Surrogate-model predictions

Hf5Te4(110) [I4/m]/cobalt disilicide (111) [Fm-3m]
functional: estimated r²SCAN+rVV10
W_sep: 1.5 J m-2

iridium(111) [Fm-3m]/potassium tantalate (110) [Pm-3m]
functional: estimated r²SCAN+rVV10
remark: this method failed a lab check: work of separation
W_sep: 1.3 J m-2

Fm-3m Th(110) on Pnma Ca2GeO4(100)
functional: estimated r²SCAN+rVV10
remark: this method failed a lab check: work of separation
W_sep: 1.4 J m-2

Fm-3m YH2(110) on Immm Ti3B4(001)
functional: estimated r²SCAN+rVV10
W_sep: 1.8 J m-2

FeNi(001) [P4/mmm]/cobalt(10-10) [P6_3/mmc]
functional: estimated r²SCAN+rVV10
W_sep: 5.7 J m-2

tantalum(100) [Im-3m]/carbon(0001) [P6_3/mmc]
functional: estimated r²SCAN+rVV10
W_sep: 1.5 J m-2

pentatitanium trisilicide (10-11) [P6_3/mcm]/indium disilicate (010) [C2/m]
functional: estimated r²SCAN+rVV10
remark: this method failed a lab check: work of separation
W_sep: 3.5 J m-2

rhodium monotelluride (10-11) [P6_3/mmc]/Hf3Te2(001) [I4/mmm]
functional: estimated r²SCAN+rVV10
W_sep: 0.7 J m-2

ruthenium(0001) [P6_3/mmc]/yttrium platinum antimonide (110) [F-43m]
functional: estimated r²SCAN+rVV10
remark: this method failed a lab check: work of separation
W_sep: 3 J m-2

Pbcn BiVO4(010) on I-42m NiSi3P4(102)
functional: estimated r²SCAN+rVV10
W_sep: 0.8 J m-2

iron(100) [Im-3m]/ditantalum boride (001) [I4/mcm]
functional: estimated r²SCAN+rVV10
W_sep: 5.5 J m-2

germanium(111) [Fd-3m]/La4Ti3O12(01-12) [R-3]
functional: estimated r²SCAN+rVV10
W_sep: 1.1 J m-2

Pd3Te2(010) [Cmcm]/barium hydride (100) [Pnma]
functional: estimated r²SCAN+rVV10
remark: this method failed a lab check: work of separation
W_sep: 1.5 J m-2

TaMoN(001) [P4/nmm]/pentavanadium trisilicide (100) [I4/mcm]
functional: estimated r²SCAN+rVV10
W_sep: 2.9 J m-2

Pm-3m YZn(100) on Fm-3m RbCl(100)
functional: estimated r²SCAN+rVV10
remark: this method failed a lab check: work of separation
W_sep: 0.3 J m-2

cobalt monoboride (001) [Pnma]/thallium tetrafluoroaluminate (001) [P4/mmm]
functional: estimated r²SCAN+rVV10
remark: this method failed a lab check: work of separation
W_sep: 0.6 J m-2

Fd-3m YNi2(111) on I-42m Cu2HgSiTe4(001)
functional: estimated r²SCAN+rVV10
remark: this method failed a lab check: work of separation
W_sep: 2.6 J m-2

Fm-3m LaS(100) on Fm-3m Co(111)
functional: estimated r²SCAN+rVV10
W_sep: 1.9 J m-2

Fm-3m Ag(111) on Fd-3m ZnCr2O4(100)
functional: estimated r²SCAN+rVV10
remark: this method failed a lab check: work of separation
W_sep: 1.2 J m-2

platinum manganese (101) [P4/mmm]/titanium(10-10) [P6_3/mmc]
functional: estimated r²SCAN+rVV10
W_sep: 4.5 J m-2

potassium uranate (001) [I4/mmm]/tetraindium triselenide (010) [Pnnm]
functional: estimated r²SCAN+rVV10
W_sep: 0.2 J m-2

Pm-3m YB6(111) on Pm-3m PrB6(111)
functional: estimated r²SCAN+rVV10
W_sep: 2.2 J m-2

Al(111) on Ta2O5(100) (B-type pentoxide structure)
functional: estimated r²SCAN+rVV10
remark: this method failed a lab check: a work of adhesion's change between two substrates
W_sep: 1 J m-2

osmium(0001) on a rhombohedral perovskite-structured lanthanum aluminate (10−14) substrate
functional: estimated r²SCAN+rVV10
remark: this method failed a lab check: a work of adhesion's change between two substrates
W_sep: 1.5 J m-2

niobium digermanide (0001) [P6_222]/thorium tetrachloride (101) [I4_1/amd]
functional: estimated r²SCAN+rVV10
remark: this method failed a lab check: work of separation
W_sep: 0.7 J m-2

zinc metagermanate (0001) [R-3]/dicalcium silicide (100) [Pnma]
functional: estimated r²SCAN+rVV10
W_sep: 2.4 J m-2

platinum diselenide (0001) [P-3m1]/lead sulfide (111) [Fm-3m]
functional: estimated r²SCAN+rVV10
remark: this method failed a lab check: work of separation
W_sep: 0.3 J m-2

P63/mmc Cr2AlC(0001) on P4/mmm TaRu(101)
functional: estimated r²SCAN+rVV10
W_sep: 5.3 J m-2

MnIr(110) [P4/mmm]/FeNi(001) [P4/mmm]
functional: estimated r²SCAN+rVV10
W_sep: 4.7 J m-2

Im-3m W(111) on P-3m1 TiTe2(0001)
functional: estimated r²SCAN+rVV10
W_sep: 1.9 J m-2

V3B4(112) [Immm]/palladium monosilicide (101) [Pnma]
functional: estimated r²SCAN+rVV10
W_sep: 3 J m-2

MnIr(112) [P4/mmm]/molybdenum disilicide (110) [I4/mmm]
functional: estimated r²SCAN+rVV10
W_sep: 4 J m-2